Formula, Symmetry, System, Method, Remark, Result
ordered In0.875Al0.125As, No. 216, V(In), ML-HSE, further charges may be stable, (0/+) CTL above the VBM 0.63 eV
Hf3Mn12Ge3N10, No. 11, (100) face, ML-r2SCAN+rVV10, -, E_surf 1.45 J/m2
BaRh2Ge2, P4/nmm, "Ge and Rh on each other's sites, charge: 0", ML-r²SCAN, -, energy required to interchange two atoms on nearby lattice sites 1.68 eV
"junction between Cd0.8125Mg0.1875S0.8125Te0.1875 and In0.3125Al0.6875As0.3125P0.6875, pseudomorphic on InP(001)", -, -, ML-HSE06 + spin-orbit coupling, this method failed a lab check, valence band discontinuity ΔEv (positive if higher in Cd0.8125Mg0.1875S0.8125Te0.1875) -0.54 eV
Ir3Zn4, No. 166, (0001) face, ML-RPBE, -, CO adsorption energy (RPBE) -1.50 eV
HgPbZr2Se2S4, No. 31, -, ML-HSEsol, without LO-TO splitting, highest Γ-point phonon frequency 364 cm⁻¹
Na3Sb, P63/mmc, Sb vacancy, ML-r2SCAN+rVV10 with HSE06 band edges, further charges may be stable, (0/+) CTL above the VBM 1.05 eV
Ge23S38Si11Te28 glass, -, -, ML-r2SCAN with HSE06's shift, a learned potential made the glass; this method failed a lab check, estimated optical band gap Eg from the Tauc plot 0.97 eV
Gd4N2Se3, No. 12, F(Gd), ML-HSE, further charges may be stable, (-/0) CTL above the VBM 1.14 eV
V6Fe2Co5Re3Ni, No. 58, -, ML-r²SCAN, -, ωp 2.56 eV
Sr0.58Al0.42OxNy glass (N/(N+O) = 0.46), -, -, ML-r²SCAN, a learned potential made the glass, static relative permittivity 13.7
Hg in Pt at 400 K, -, -, ML-r²SCAN, -, ΔG_seg at grain boundaries -0.38 eV
Ba3MgGeN4, No. 15, (310) face, ML-r²SCAN, -, E_vac − E_VBM 2.02 eV
Sr2Ca3MgAsP3, No. 36, -, ML-r2SCAN+rVV10, -, mean κ_lat at 300 K with no phonon–isotope scattering (r2SCAN phonon BTE) 2.41 W/m-K
KSr(NH2)3, No. 14, -, ML-HSE, -, estimated band gap Eg 3.52 eV
MgVF4, No. 65, -, ML-r2SCAN+U, -, electron effective mass 0.57 m₀
niobium monoselenide (NbSe), No. 166, (0001) face, ML-RPBE, -, OH adsorption energy (RPBE) 0.96 eV
MgSn3Br8, No. 166, -, ML-r2SCAN+rVV10, -, electron effective mass 0.50 m₀
carborundum (SiC), No. 186, Se(Si), "an ML model of the study of a defect (r2SCAN, against HSE06's band edges)", further charges may be stable, "defect formation energy E_f (EF at midgap, most favorable chemical potentials) 5.30 eV"
HfMn on amorphous HfO2 with 4.5 O/nm² between them, -, -, ML-r²SCAN, a learned potential made the glass, rigid work of separation 3.71 J/m2
ordered Cs0.5Rb0.5Si0.5Ge0.5Br3, No. 119, -, ML-r2SCAN+rVV10, -, εs 16.2
disodium tetrafluoroberyllate (Na2BeF4), No. 14, -, ML-r²SCAN, -, K0 43.6 GPa
Y4CoMo2As6, No. 107, -, ML-r²SCAN, -, shear modulus G 52 GPa
"a-ZrO2 with a CuNi overlayer, interfacial oxygen 4.5 nm⁻²", -, -, ML-r²SCAN, a learned potential made the glass, rigid work of separation 2.57 J/m2
ordered Mg0.75Zn0.25Sb, No. 4, -, ML-r2SCAN+rVV10, -, electron effective mass 0.29 m₀
"junction between In0.625Ga0.375Sb and In0.6875Ga0.3125As0.125Sb0.875, pseudomorphic on InAs(001)", -, -, ML-HSE06 + spin-orbit coupling, this method failed a lab check, conduction band discontinuity ΔEc (positive if higher in In0.6875Ga0.3125As0.125Sb0.875) -0.17 eV
"junction between In0.8125Al0.1875P and AlAs, pseudomorphic on GaAs(001)", -, -, ML-HSE06 + spin-orbit coupling, this method failed a lab check, valence band discontinuity ΔEv (positive if higher in In0.8125Al0.1875P) 0.08 eV
TiVAl4, No. 129, "interstitial vanadium diffusion, path: the easiest", ML-r2SCAN on a learned potential's paths, -, barrier height for migration 0.72 eV
Sr2PtSiO6, P1, -, ML-r²SCAN, without LO-TO splitting, highest Γ-point phonon frequency 888 cm⁻¹
Li2MnSi3O8, P31c, -, "ML-HSE06, on the structure from r2SCAN+U", -, clamped-ion dielectric permittivity ε(∞) 2.52
mercury gallium sulfide (HgGa2S4), No. 82, (114) face, ML-r²SCAN, -, E_surf 0.53 J/m2
CaTaO4F·2H2O, No. 63, -, ML-r²SCAN, -, electron effective mass 1.65 m₀